Surrogate-model predictions

[surrogate r2SCAN+rVV10] Mo3Al2C(110) (P4132)/CuS2(110) (Pa-3): interface separation energy = 3.1 J/m^2
[surrogate r2SCAN+rVV10] Nb3Au(100) (Pm-3n)/TaC(100) (Fm-3m): interface separation energy = 3 J/m^2
[surrogate r2SCAN+rVV10] TiSe(10-10) (P63/mmc)/Ca4Bi2O(001) (I4/mmm) (remark: this method failed a lab check: work of separation): interface separation energy = 0.4 J/m^2
[surrogate r2SCAN+rVV10] NdSe(100) (Fm-3m)/Ba2ZnAs2(010) (Ibam) (remark: this method failed a lab check: work of separation): interface separation energy = 0.6 J/m^2